Properties predicted by machine learning for materials that may not exist (not calculations):

compound  theory  remark  Young's modulus [GPa]
amorphous 72.5ZnO–13.5Ga2O3–10.5SiO2–3.5In2O3 (mol%)  ML-r²SCAN+rVV10  a learned potential made the glass  93
amorphous 64.9SnO2–22.3Ga2O3–12.8In2O3 (mol%)  ML-r²SCAN+rVV10  a learned potential made the glass  125
amorphous Mg71Sr29  ML-DFT (r2SCAN)  a learned potential made the glass; the modulus is about 15% above a fully relaxed glass's  25.5
amorphous 39.5P2O5–21.8Y2O3–38.7ZrO2 (mol%)  ML-r²SCAN+rVV10  a learned potential made the glass  78
amorphous 55.8In2O3–33.3ZnO–10.8Ga2O3 (mol%)  ML-r²SCAN+rVV10  a learned potential made the glass  107
amorphous Si74Al17La9 oxide  ML-r²SCAN+rVV10  a learned potential made the glass  70
amorphous N64Al21Mo11H4 at 2.458 g/cm³  ML-r²SCAN+rVV10  a learned potential made the glass  199
amorphous Si44Al21Ti19B16 oxide  ML-r²SCAN+rVV10  a learned potential made the glass  67